Compound  Space group  Functional  Formation enthalpy [eV/atom]
Ag₃Ca₃F₁₈Sb₂Y  No. 143  ML-PBE0  -3.0